ML-r²SCAN gives Mg3Bi2Ge3O12 (Ia-3d) an isotopically pure average lattice thermal conductivity at 300 K (r2SCAN, BTE) of 1.10 W/(m K).

ML-HSE gives La6In4Ni3Au2 (C2/m) an estimated energy gap of 0.00 eV.

ML-r²SCAN+rVV10 with HSE06 band edges predicts that the P-31m PbSb2O6 (11-20)/Fm-3m RbBr (100) heterojunction has a valence band lineup (PbSb2O6 measured from RbBr) of 0.30 eV.

ML-r²SCAN gives FeGeAs4Se7 (I4/m) a G-modulus of 15.8 GPa.

ML-r²SCAN+rVV10 gives CdMg2Se3 (Cmc21) (temperature: 300) an isotopically pure average lattice thermal conductivity at 300 K (r2SCAN, BTE) of 5.7 W/(m K).

ML-r²SCAN predicts that dilute-limit In incorporation in Ir (Fm-3m) has a solution enthalpy referenced to the pure solute element of 0.51 eV.

ML-r²SCAN+rVV10 predicts that Ga (010)/HfC (001) (rock salt type) (remark: this method failed a lab check) has a work of separation of 1.89 J/m².

ML-HSE gives non-crystalline Ga0.22Ge0.22Sb0.07Se0.49 (remark: a learned potential made the glass) an estimated energy gap excluding band tails of 1.96 eV.